Surrogate-model predictions for real and hypothetical materials (not simulated directly)

ML-r2SCAN meta-GGA run on orthorhombic Ge₂Si [Imma], (011) face, from the bulk band edges finished: ionization energy = 4.8 eV
ML-HSE06 hybrid DFT run on tetragonal HgIn₂SnP₄ [I-42m], (101) face, from the bulk band edges finished: ionization energy = 5.3 eV
ML-HSE06 hybrid DFT run on triclinic CaMg₂(BO₃)₂ [P-1], (001) face, from the bulk band edges finished: ionization energy = 6.7 eV
ML-HSE06 hybrid DFT run on tetragonal SrMoO₄ [I4₁/amd], (101) face, from the bulk band edges finished: ionization energy = 6.8 eV
ML-r2SCAN meta-GGA run on orthorhombic MgMnZrS₄ [Imma], (010) face, from the bulk band edges finished: ionization energy = 5.6 eV
ML-r2SCAN+U run on monoclinic CoVO₄ [C2/m], (101) face, from the bulk band edges finished: ionization energy = 7.6 eV
ML-r2SCAN+rVV10 run on tetragonal ordered Mg₀.₅Zn₀.₅Te [P-4m2], (001) face, from the bulk band edges finished: ionization energy = 5.7 eV
ML-HSE06 hybrid DFT run on monoclinic LaV(GeO₄)₂ [P2₁/c], (001) face, from the bulk band edges finished: ionization energy = 8.9 eV
ML-r2SCAN meta-GGA run on orthorhombic YSb₃O₉ [Cmcm], (100) face, from the bulk band edges finished: ionization energy = 7.9 eV
ML-HSE06 hybrid DFT run on Ca3(PO4)2 [P21/c], (021) surface, from the bulk band edges finished: ionization energy = 7.2 eV
ML-HSE06 hybrid DFT run on Cs3V2Br9 [P63/mmc], (10-10) surface, from the bulk band edges finished: ionization energy = 6.3 eV
ML-HSE06 hybrid DFT run on cubic ordered Ga₀.₇₅Al₀.₂₅P [P-43m], (210) face, from the bulk band edges finished: ionization energy = 5.6 eV
ML-r2SCAN meta-GGA run on orthorhombic Zn₂ZrGeN₄ [Pmn2₁], (110) face, from the bulk band edges finished: ionization energy = 5.4 eV
ML-r2SCAN meta-GGA run on orthorhombic LiCdVO₄ [Cmcm], (131) face, from the bulk band edges finished: ionization energy = 7.5 eV
ML-HSE06 hybrid DFT run on orthorhombic BaPbSnSe₄ [Ama2], (010) face, from the bulk band edges finished: ionization energy = 5.4 eV
ML-HSE06 hybrid DFT run on triclinic Al₈O₇Cl₈ [P-1], (1-11) face, from the bulk band edges finished: ionization energy = 6.7 eV